However they are worded, all statements below give machine-learned estimates of the named method's results, not calculations or measurements. Some random noise has been added.

The table lists the estimated DFT (r2SCAN) film-substrate work of separation (including relaxation, with the impurity remaining on the surface where it is more stable) for the interface between Mo (110) and zircon-structured ScPO4 (100) containing B at an areal density of 11.8 nm^-2 (remark: not checked against measurements) as 0.3 J m-2.
Based on estimated r2SCAN+rVV10, the work of separation (relaxed separated slabs minus the joined interface, per unit area, with the impurity on its preferred side) for Zr-terminated 211 MAX-structured Zr2SnC (0001) coated with Cr (110), with Mg at a coverage of 0.19 ML at the boundary (remark: this method has passed no lab check, and failed one on pairs that react) is estimated at 2.66 J m-2.
Note on the NiAl (110)/MnP-structured NiSi (111) stack with 7.0 atoms of F per square nanometre between the layers (remark: not checked against measurements): relaxed work of separation with estimated DFT (r2SCAN) is 0.7 J m-2.
For reference, the estimated r2SCAN+rVV10 relaxed film-substrate work of separation for a layer of Cu (001) on a substrate of pseudobrookite-structured Ta3N5 (110) with 8.0e14 Cl atoms per square centimetre sandwiched between them (remark: this method failed its lab check) is about 0.3 J m-2.
The value we adopt for the estimated DFT (r2SCAN) work of separation after relaxation of an interface holding 0.38 ML of S between Cu (001) and rutile-structured MgF2 (110) (remark: not checked against measurements) is about 0.1 J m-2.
We report the estimated DFT (r2SCAN) work of separation (relaxed separated slabs minus the joined interface, per unit area, with the impurity on its preferred side) for Ni (001) bonded to SiC (110) (zinc blende type) with Mg at 12.1 atoms per nm² in between (remark: not checked against measurements) as about 2.1 J m-2.
For reference, the estimated r2SCAN+rVV10 film-substrate work of separation (including relaxation, with the impurity remaining on the surface where it is more stable) for a film of Sb (0001) on ζ-Fe2N-structured W2C (111) with 2.0 atoms of S per square nanometre at the interface (remark: this method has passed no lab check, and failed one on pairs that react) is 0.93 J m-2.
The estimated DFT (r2SCAN) relaxed interfacial work of separation for the NiAl (110)/tungsten carbide-structured MoC (10-10) interface after the addition of 3/4 ML of C (remark: not checked against measurements) is 2.3 J m-2.
At the estimated DFT (r2SCAN) level, the relaxed interfacial work of separation for the Ag (001)/delafossite-structured PdCoO2 (01-12) interface with 8.1 N atoms per square nanometre (remark: not checked against measurements) is 0.0 J m-2.
For the Ba (110)/tungsten carbide-structured MoC (10-10) boundary decorated with N at a coverage of 1.33 ML (remark: not checked against measurements), the estimated DFT (r2SCAN) relaxed interfacial work of separation is about 1.8 J m-2.
[estimated r2SCAN+rVV10] The relaxed interfacial work of separation for the Cu (111)/HfO2 (-111) (baddeleyite type) interface with Cl impurities at 8.0e14 cm⁻² (remark: this method failed a lab check: a work of adhesion's change between two substrates) is 0.47 J m-2.
